At the ML-DFT-r2SCAN level, Co3Ni4Rh in C2/m shows a heat of formation of 0.0 eV atom⁻¹.
According to ML-r²SCAN with HSE06 band edges, the VNi2/ZnTe(001) interface (remark: this method failed a lab check) has an n-type Schottky barrier height of 1.5 eV.
At the ML-r²SCAN+rVV10 level, Ta12InGa3As8O56 in R-3 shows a bulk modulus K of 129 GPa.
At the ML-r²SCAN+U level, the (10-1) surface of Bi2MnHfO6 in P21 shows an ionization potential of 4.5 eV.
At the ML-DFT-r2SCAN level, MgNiIrO4 in C2/m shows an intrinsic resistivity at 300 K of 75 μΩ cm.
At the ML-DFT-r2SCAN level, Hf4B2N in C2/m shows a bulk modulus K of 193 GPa.
At the ML-DFT-r2SCAN level, a film of IrRe on HfO2 (remark: a learned potential made the glass) shows a W_sep (unrelaxed) of 2.3 J/m².
According to ML-DFT-r2SCAN, Dy2Mg3Ga3NiPd13 in R3m (remark: 4f levels left out) has a predicted E_gap of 0.0 eV.
According to ML-DFT-r2SCAN, Sr5V6Ge3Mo2O32 in C2/m has an effective mass of electrons of 6 m₀.
At the ML-HSE06 on a learned potential's paths level, Na vacancy migration in Na2Ho2B2TeO10 in P2_1/c (ion charge: 1, path: the easiest) shows a diffusion energy barrier of 0.7 eV.
At the ML-DFT-r2SCAN level, K3SbSe4 in I-43m shows an effective mass of electrons of 0.6 m₀.
At the ML-r²SCAN with HSE06 band edges level, Li incorporated on the Zn sublattice in Ba2ZnSi2O7 in C2/c (remark: further charges may be stable) shows an E(-1/0) - E_VBM of 1.5 eV.
At the ML-r²SCAN with HSE06 band edges level, the ScZn/AlP(001) interface (remark: this method failed a lab check) shows an n-type Schottky barrier height of 0.3 eV.
At the ML-r²SCAN and HSE06 level, SrMgCuO3 in C2/m shows a static dielectric constant ε_0 of 12.
At the ML-DFT-r2SCAN level, the (01-13) face of Na6ScTa3Sn6O24 in P3m1 shows a surface energy γ of 1.3 J/m².
According to ML-DFT-r2SCAN, KAlP4O12 in P4/nnc (remark: without LO-TO splitting) has a highest optical phonon frequency at Γ of 1335 cm-1.
At the ML-RPBE level, the (10-10) face of Sc6Ni2Si in P-62m shows an OH adsorption energy (RPBE) of -2.5 eV.
According to ML-r²SCAN+U, BaSeO4 in Ia-3d has an elastic shear modulus of 16 GPa.
At the ML-DFT (LDA) level, Hf3ZnB8 in P6/mmm shows a predicted E_gap of 0.0 eV.
According to ML-r²SCAN+rVV10, a tetragonal GeO2(110)/cubic SrTiO3(100) junction, fit 2 (remark: this method failed a lab check) has a work per unit area to separate the interface into two free surfaces of 1.2 J/m².
At the ML-DFT-r2SCAN level, Y3ThMgSi4Ir6 in P-1 shows a bulk modulus K of 157 GPa.
According to ML-r²SCAN and r²SCAN+rVV10, MgBe2H6 in C2/c has a static dielectric constant ε_0 of 6.3.
At the ML-HSE06 + SOC level, the Ga0.875In0.125Sb–In0.125Al0.875As0.875P0.125 heterointerface, pseudomorphic on GaSb(110) (remark: this method failed a lab check) shows a hole barrier from In0.125Ga0.875Sb into In0.125Al0.875As0.875P0.125 of 0.9 eV.
At the ML-r²SCAN+rVV10 level, Ba2LaAg3Bi4 in P-4m2 shows an intraband plasma frequency of 3.5 eV.